# Predictions of a model fitted to DFT for possibly hypothetical materials

## Cd2Mo3S8 in P63mc, vacancy-mediated Cd self-diffusion, ion charge: 2, path: the easiest
ML-HSE06 on a learned potential's paths results
activation energy for migration: 0.67 eV

## P63/mmc potassium antimonide (10-10) grown on P63/mmc molybdenum ditelluride (0001)
ML-r²SCAN+rVV10 with HSE06 band edges results
ΔEv (film relative to the substrate): 0.78 eV